formula; functional; unrelaxed W_sep [J/m²]
ZrN (100)/monolayer GaTe; ML-r2SCAN+rVV10; 1.00